Machine-learning estimates for known or invented materials (not simulated directly).

Calculations on the CeNiSn₂ (131) surface (#63) with ML-DFT-r2SCAN yield a meta-GGA (r2SCAN) adsorption energy for *H of -0.20 eV.
With ML-r2SCAN, from the Fermi surface, we obtain for LiSn₄As₃ (#166) a mean plasma energy ħω_p of 3.70 eV.